Machine-learning estimates, not calculations

Crystal; Symmetry; Case; Theory; Result
CuAu-type As2GaIn; -; lanthanum substituting for gallium next to carbon substituting for gallium, modeled as an ordered alloy; ML-predicted HSE06; binding energy of the complex for C(Ga)• + La(Ga)× ⇌ (C(Ga)-La(Ga))• (isolated defects minus complex) 0.42 eV
monoclinic gallium sesquioxide; -; zinc substituting for gallium next to boron substituting for gallium; estimated HSE06; binding energy of the complex for neutral pair from neutral constituents (isolated defects minus complex) 0.44 eV
4H-carborundum; P63mc; platinum substituting for carbon next to indium substituting for carbon; surrogate HSE06; binding energy of the complex for In(C)× + Pt(C)• ⇌ (In(C)-Pt(C))• (isolated defects minus complex) 1.18 eV
zinc-blende AlAs; F-43m; Cl on As's site next to W on Al's site; estimated HSE06; binding energy of the complex for Cl(As)•• + W(Al)• ⇌ (Cl(As)-W(Al))••• (isolated defects minus complex) -0.13 eV
h-BN; P63/mmc; Ta on B's site next to a vacancy of B; ML-estimated HSE06; binding energy of the complex for neutral pair from neutral constituents (isolated defects minus complex) 5.96 eV
c-elemental silicon; -; copper interstitial next to the cobalt interstitial; surrogate HSE06; binding energy of the complex for Co(i)× + Cu(i)× ⇌ (Co(i)-Cu(i))× (isolated defects minus complex) 0.64 eV
o-hafnium(IV) oxide; Pca21; vacant hafnium site next to molybdenum substituting for hafnium; ML-estimated HSE06; binding energy of the complex for Mo(Hf)•• + Va(Hf)× ⇌ (Mo(Hf)-Va(Hf))•• (isolated defects minus complex) 0.18 eV
InGaZnO4 (indium gallium zinc oxide); P2/m; beryllium interstitial next to phosphorus substituting for gallium, modeled as an ordered alloy; estimated HSE06; binding energy of the complex for EF = Ev + Eg/2 (isolated defects minus complex) -1.1 eV
cubic scandium sesquioxide; -; vacant scandium site next to tin substituting for scandium; ML-HSE06; binding energy of the complex for neutral pair from neutral constituents (isolated defects minus complex) 3.4 eV
α-aluminum(III) oxide; R-3c; silicon substituting for oxygen next to nitrogen substituting for oxygen; ML-HSE06; binding energy of the complex for p-type limit, EF = Ev (isolated defects minus complex) -1.88 eV
low quartz (silicon(IV) oxide); -; lithium interstitial next to arsenic substituting for silicon; ML-predicted HSE06; binding energy of the complex for neutral pair from neutral constituents (isolated defects minus complex) 4.89 eV
HfZrO4; Pc; Ba on Zr's site next to a vacancy of Hf, an ordered alloy; ML-estimated HSE06; binding energy of the complex for neutral pair from neutral constituents (isolated defects minus complex) 2.31 eV
anatase TiO2; I41/amd; C on O's site next to Sr on Ti's site; estimated HSE06; binding energy of the complex for C(O)• + Sr(Ti)′′ ⇌ (C(O)-Sr(Ti))′ (isolated defects minus complex) 0.53 eV
cubic boron monoarsenide; -; hydrogen interstitial next to gallium substituting for boron; surrogate HSE06; binding energy of the complex for Ga(B)× + H(i)• ⇌ (Ga(B)-H(i))• (isolated defects minus complex) 0.24 eV
HfSiO4 (hafnium(IV) silicate); I41/amd; sodium substituting for silicon next to fluorine substituting for oxygen; ML-predicted HSE06; binding energy of the complex for F(O)• + Na(Si)′ ⇌ (F(O)-Na(Si))× (isolated defects minus complex) 2.02 eV
β-trisilicon tetranitride; -; silicon self-interstitial next to gallium substituting for silicon; ML-HSE06; binding energy of the complex for Ga(Si)′ + Si(i)′ ⇌ (Ga(Si)-Si(i))′′ (isolated defects minus complex) -0.25 eV
2H-WS2; P63/mmc; Y on W's site next to interstitial Fe; surrogate HSE06; binding energy of the complex for Y(W)′′ + Fe(i)• ⇌ (Y(W)-Fe(i))′ (isolated defects minus complex) 1.28 eV
diamond (carbon); -; carbon self-interstitial next to a substitutional palladium dopant; ML-estimated HSE06; binding energy of the complex for Pd(C)′ + C(i)′ ⇌ (Pd(C)-C(i))′′ (isolated defects minus complex) 4.26 eV
tetragonal strontium titanium trioxide; -; nitrogen interstitial next to magnesium substituting for strontium; surrogate HSE06; binding energy of the complex for neutral pair from neutral constituents (isolated defects minus complex) 0.41 eV
monoclinic zirconium(IV) oxide; -; selenium substituting for oxygen next to magnesium substituting for zirconium; ML-estimated HSE06; binding energy of the complex for Mg(Zr)× + Se(O)•• ⇌ (Mg(Zr)-Se(O))•• (isolated defects minus complex) 2.67 eV
zincblende gallium(III) antimonide; -; lithium interstitial next to the lithium interstitial; ML-HSE06; binding energy of the complex for Li(i)• + Li(i)• + 2 e⁻ ⇌ (Li(i)-Li(i))× (isolated defects minus complex) 0.01 eV
zinc-blende ZnSe; F-43m; As on Se's site next to interstitial Mn; ML-estimated HSE06; binding energy of the complex for As(Se)× + Mn(i)•• ⇌ (As(Se)-Mn(i))•• (isolated defects minus complex) 1.38 eV
hexagonal La2O3; P-3m1; Mo on La's site next to N on O's site; ML-estimated HSE06; binding energy of the complex for Mo(La)•• + N(O)′ ⇌ (Mo(La)-N(O))• (isolated defects minus complex) 1.3 eV
2H-moly disulfide; P63/mmc; lithium substituting for molybdenum next to carbon substituting for sulfur; ML-HSE06; binding energy of the complex for C(S)′ + Li(Mo)′ ⇌ (C(S)-Li(Mo))′′ (isolated defects minus complex) 0.89 eV